Predictions of a model fitted to DFT for possibly hypothetical materials (not simulated directly):

Compound; Theory; Remark; Estimated Tauc band gap [eV]
melt-quenched amorphous GeTeS (atomic ratio Ge:Te:S = 33:39:28); ML-r2SCAN with HSE06's shift; "a learned potential made the glass; this method failed a lab check"; 0.78
amorphous S50Zn32W15In3 oxide; ML-r2SCAN with HSE06's shift; "a learned potential made the glass; this method failed a lab check"; 4.69
amorphous Zr35La28Hf24Sc13 oxide; ML-r2SCAN with HSE06's shift; "a learned potential made the glass; this method failed a lab check"; 5.28
melt-quenched amorphous Hf18.6Sr9.3Zr5.2Al4.1O62.9; ML-r2SCAN with HSE06's shift; "a learned potential made the glass; this method failed a lab check"; 5.48
melt-quenched amorphous InSiSe (atomic ratio In:Si:Se = 23:6:71); ML-r2SCAN with HSE06's shift; "a learned potential made the glass; this method failed a lab check"; 1.45
amorphous Ge10S71Te19; ML-r2SCAN with HSE06's shift; "a learned potential made the glass; this method failed a lab check"; 1.38
melt-quenched amorphous Hf25.2Al6.5Ta2.4O66; ML-r2SCAN with HSE06's shift; "a learned potential made the glass; this method failed a lab check"; 5.23
melt-quenched amorphous TaTeS (atomic ratio Ta:Te:S = 22:25:53); ML-r2SCAN with HSE06's shift; "a learned potential made the glass; this method failed a lab check"; 1.36
melt-quenched amorphous GeTeSe (atomic ratio Ge:Te:Se = 31:28:41); ML-r2SCAN with HSE06's shift; "a learned potential made the glass; this method failed a lab check"; 0.95
amorphous Hf72Zn28 oxide; ML-r2SCAN with HSE06's shift; "a learned potential made the glass; this method failed a lab check"; 5.08
melt-quenched amorphous ZnSiAs (atomic ratio Zn:Si:As = 28:64:8); ML-r2SCAN with HSE06's shift; "a learned potential made the glass; this method failed a lab check"; 1.35
melt-quenched amorphous Nb18.3La14.4O67.3; ML-r2SCAN with HSE06's shift; "a learned potential made the glass; this method failed a lab check"; 4.56